# Surrogate-model predictions for possibly hypothetical materials

Calculations on CuAu7(SeO3)8 [P-1] with ML-DFT-r2SCAN yield an E_f of -0.48 eV atom⁻¹.
Calculations on the (010) surface of CaMgTe2 [Pna21] with ML-r2SCAN+rVV10 yield a VBM depth below vacuum of 5.77 eV.
Calculations on a-Te₇₉Ga₁₅Si₆ with ML-r2SCAN+D3 (remark: a learned potential made the glass) yield a predicted gap without tail states of 0.97 eV.
With ML-HSE06 + spin-orbit coupling, we obtain for an Al₀.₅₆₂₅Ga₀.₄₃₇₅Sb/In₀.₆₈₇₅Al₀.₁₈₇₅Ga₀.₁₂₅P heterostructure on a (110) GaP substrate (remark: this method failed a lab check) a valence band step from the second layer to the first layer of 1.38 eV.
Calculations on Mn₂NiTiSi₄ [#99] with ML-DFT-r2SCAN yield a G of 121 GPa.
Calculations on Fm-3m GeTe(110) on Ia-3 Sc2O3(100) with ML-r2SCAN+rVV10 with HSE06 band edges yield a valence band step from the substrate to the film of 3.91 eV.
With ML-r2SCAN+rVV10 with HSE06 band edges, we obtain for C2/c NdB3O6(10-1) on I-42d CuInTe2(001) (remark: 4f levels left out) a valence band step from the substrate to the film of -2.58 eV.
With ML-r2SCAN+rVV10 with HSE06 band edges, we obtain for a tetragonal V₃B₂(100)/orthorhombic CuSbS₂(001) stack (remark: this method failed a lab check) an electron injection barrier of 0.67 eV.
With ML-DFT-r2SCAN, we obtain for PbAlScO₅ [#63] an electron band mass of 0.47 mₑ.
Calculations on Hg₂CrNaBa₂F₁₂ [#5] with ML-r2SCAN+U yield a hole mass of 26.5 mₑ.
Calculations on a-Ga₄₆Sr₂₂S₂₀Te₁₂ with ML-r2SCAN+rVV10 (remark: a learned potential made the glass) yield a gravimetric density of 4.68 g/cm³.
With ML-DFT-r2SCAN, we obtain for SnHfO₄ [#47] an electronic dielectric permittivity εel (r2SCAN meta-GGA) of 4.21.
Calculations on the (101̄2) surface of Hf₂YC₃ [#164] with ML-RPBE yield an E_ads(H) from RPBE of -1.17 eV.
Calculations on AgCu₂K₄GeAsAt₂ [#38] with ML-r2SCAN+rVV10 yield a hole mass of 0.78 mₑ.
Calculations on TaSn2 on Cd2SeTe(110) with ML-DFT-r2SCAN yield an interface energy E_int of 0.76 J m-2.
With ML-DFT-r2SCAN, we obtain for Co₂Zn₆V₄SmAc₃N₁₆ [#121] a K0 of 151 GPa.
Calculations on the CdZnTe₂(001)/Ni₂In₃ interface with ML-DFT-r2SCAN yield an interface energy E_int of 0.73 J m-2.
Calculations on a-Si₀.₃₆C₀.₄₉H₀.₁₅ (density 2.383 g/cm³) with ML-r2SCAN+rVV10 (remark: a learned potential made the glass) yield a tensile modulus of 206 GPa.
With ML-DFT-r2SCAN, we obtain for amorphous Co66Si31Cu3 oxynitride with 45% N (remark: a learned potential made the glass) an ε(0) of 12.3.
With ML-HSE06 + spin-orbit coupling, we obtain for an In₀.₆₂₅Al₀.₁₈₇₅Ga₀.₁₈₇₅As/ZnTe heterostructure on a (110) AlP₀.₃₁₂₅Sb₀.₆₈₇₅ substrate (remark: this method failed a lab check) a valence band step from the second layer to the first layer of -0.11 eV.
With ML-DFT-r2SCAN, we obtain for a neutral O vacancy defect in Bi₂CaO₄ [#57] (O-rich limit) a formation energy E_f of 3.39 eV.
Calculations on Ca₁₀H₁₃ClN₄O₃ [#2] with ML-r2SCAN+rVV10 yield an E_f of -1.29 eV atom⁻¹.
Calculations on an O-for-P substitution in chalcopyrite BeGeP₂ with ML-r2SCAN with HSE06 band edges (remark: further charges may be stable) yield a transition level ε(0/+1) measured from the VBM of 0.36 eV.
With ML-HSE06 + spin-orbit coupling, we obtain for Si0.25Ge0.6875Sn0.0625/Si0.78125Ge0.21875 on Si0.835Ge0.165(001) (remark: this method failed a lab check) a conduction band step from the first layer to the second layer of -0.18 eV.